Estimates from a network trained on simulations (not simulated directly)

Formula	Space group	Functional	Stiffness matrix element C11 [GPa]
Zr-Ta-Rh compound Zr2Ta3Rh	P4/mmm	ML-DFT-r2SCAN	236
silicon monoselenide	Cmc21	ML-r²SCAN+rVV10	88
Sc-Co-Cu compound Sc5Co4Cu	P4/mmm	ML-DFT-r2SCAN	182
Ti2Nb2Ni3Sb3Se22	P2/m	ML-r²SCAN+rVV10	77
Al2ZnFeTe6	P3m1	ML-r²SCAN+rVV10	72
rubidium sodium plutonium oxide Rb2NaPu3O12	R-3m	ML-DFT-r2SCAN	107
La5ON4	Immm	ML-DFT-r2SCAN	224
Ge3As3Rh8O10	Immm	ML-DFT-r2SCAN	240
Hf5MgTi3CdN7	P1	ML-DFT-r2SCAN	392
Ba2GeGaO6	Fm-3m	ML-DFT-r2SCAN	233
La-Ti-In compound La2TiIn9	P4/mmm	ML-DFT-r2SCAN	99
Ti-Rh-Pt-Co compound TiRhPtCo	I-4m2	ML-DFT-r2SCAN	300
Sc-In-Ga-Au compound Sc16In2Ga11Au2	P63/mmc	ML-DFT-r2SCAN	159
holmium orthoarsenate	I41/a	ML-DFT-r2SCAN	298
Ti-Zn-Ga compound Ti3Zn2Ga	Cmmm	ML-DFT-r2SCAN	184
MgRh6Zn	P4/mmm	ML-DFT-r2SCAN	278
La4Au2Pd	R-3m	ML-DFT-r2SCAN	71
Hf-Fe-Cu compound HfFeCu2	P21	ML-DFT-r2SCAN	228
LuB2O4(OH)	P31	ML-DFT-r2SCAN	282
zinc tungsten oxide Zn3WO6	C2/c	ML-DFT-r2SCAN	206
Ca-Pd-Pt compound Ca3PdPt2	Cmmm	ML-DFT-r2SCAN	112
Ra3Ni(CN)3	P63/m	ML-DFT-r2SCAN	83
HfZr2IrAg2Al3	Amm2	ML-DFT-r2SCAN	187
copper strontium oxide CuSr2O4	Fd-3m	ML-DFT-r2SCAN	149